- Th2SbO2 in I4/mmm: ML-r2SCAN bulk modulus 112 GPa
- Ru(0001) on HfSiO4(100) (zircon structure): ML-r²SCAN+rVV10 (remark: this method failed a lab check) work of separation 1.19 J/m²
- NiSn(SO4)2 (100) surface in C2/m, from the bulk band edges: ML-HSE06 ionization energy 8.73 eV
- amorphous 43TeO2·30ZrO2·20SiO2·7BaO: ML-r²SCAN+rVV10 (remark: a learned potential made the glass) formation energy -2.38 eV/atom